Surrogate-model predictions

{"compound": "Be(0001) (P63/mmc) on top of ZrPtGe(100) (Pnma)", "method": "estimated r2SCAN+rVV10", "interfacial work of separation [J/m²]": 3.47}
{"compound": "CaGa2As2(10-14) (R-3m) on top of AlGaN2(010) (Pmc21) [wurtzite (10-10)]", "method": "estimated r2SCAN+rVV10", "interfacial work of separation [J/m²]": 1.09}
{"compound": "Ta2Ni(110) (I4/mcm) on top of TaAs(001) (I41md)", "method": "estimated r2SCAN+rVV10", "interfacial work of separation [J/m²]": 5.24}
{"compound": "P6/mmm ScB2(11-20) on I4/mmm TiAl3(112)", "method": "estimated r2SCAN+rVV10", "interfacial work of separation [J/m²]": 3.42}
{"compound": "Mo2N(100) (I41/amd) on top of MgS(100) (Fm-3m)", "method": "estimated r2SCAN+rVV10", "remark": "this method failed a lab check: work of separation", "interfacial work of separation [J/m²]": 1.04}
{"compound": "Co2AlSi2(0001) (P-3m1) on top of LaMg2(111) (Fd-3m)", "method": "estimated r2SCAN+rVV10", "interfacial work of separation [J/m²]": 3.02}
{"compound": "Pd(001) on HfO2(001) (baddeleyite structure)", "method": "estimated r2SCAN+rVV10", "remark": "this method failed a lab check: a work of adhesion's change between two substrates", "interfacial work of separation [J/m²]": 1.45}
{"compound": "Fm-3m CoSi2(111) on R-3c TeO3(0001)", "method": "estimated r2SCAN+rVV10", "remark": "this method failed a lab check: work of separation", "interfacial work of separation [J/m²]": 4.5}